Machine-learning estimates for materials that may not exist.

ML-r2SCAN gives Al4As3NO16 in P-1 an electronic permittivity by r2SCAN of 2.91.